P-3m1 Nd2O2Se(01-11) on F-43m InAs(100) by ML-r2SCAN+rVV10 (remark: this method failed a lab check) => work of separation per unit area 0.70 J m-2
Co2FeAl(111) [Fm-3m]/ZnFe2O4(100) [Fd-3m] junction by ML-r2SCAN+rVV10 (remark: this method failed a lab check) => work of separation per unit area 3.16 J m-2
F-43m AlAs(110) on Pm-3m KZnF3(110) by ML-r2SCAN+rVV10 (remark: this method failed a lab check) => work of separation per unit area 1.33 J m-2
P63/mmc NbSe2(0001) on R-3m LaCuO2(11-20), fit 2 by ML-r2SCAN+rVV10 (remark: this method failed a lab check) => work of separation per unit area 0.60 J m-2
TaBO4(110) [I4_1/amd]/BaS3(101) [P-42_1m] junction by ML-r2SCAN+rVV10 (remark: this method failed a lab check) => work of separation per unit area 0.56 J m-2
PdCoO2(0001) [R-3m]/ZnTe(110) [F-43m] junction, lattice match 2 by ML-r2SCAN+rVV10 (remark: this method failed a lab check) => work of separation per unit area 2.46 J m-2
PrOCl(001) [P4/nmm]/BN(110) [F-43m] junction by ML-r2SCAN+rVV10 (remark: this method failed a lab check) => work of separation per unit area 0.29 J m-2
Au(111) [Fm-3m]/InAs(110) [F-43m] junction, lattice match 3 by ML-r2SCAN+rVV10 (remark: this method failed a lab check) => work of separation per unit area 1.20 J m-2
TmIn3(100) [Pm-3m]/CdP2(100) [Pna2_1] junction by ML-r2SCAN+rVV10 (remark: this method failed a lab check) => work of separation per unit area 1.13 J m-2
Pd(111) [Fm-3m]/CuInS2(101) [I-42d] junction by ML-r2SCAN+rVV10 (remark: this method failed a lab check) => work of separation per unit area 1.90 J m-2
GaN(111)B [F-43m]/MoSe2(0001) [P6_3/mmc] junction by ML-r2SCAN+rVV10 (remark: this method failed a lab check) => work of separation per unit area 0.57 J m-2
NbGa3(001) [I4/mmm]/YSe(100) [Fm-3m] junction by ML-r2SCAN+rVV10 (remark: this method failed a lab check) => work of separation per unit area 1.75 J m-2